Predictions of a model fitted to DFT for real and hypothetical materials (not first-principles results)

Crystal & Space group & Case & Functional & Remark & Result \\
\hline
Ba4OP2 & I4/mmm, No. 139 & V_Ba^{0}, Ba-rich conditions & ML-DFT (r2SCAN) & - & ΔEf 3.2 eV \\
Co2FeGa(110) on top of InGaO3(0001) & - & - & ML-r²SCAN+rVV10 & this method failed a lab check & interface separation energy 1.5 J m⁻² \\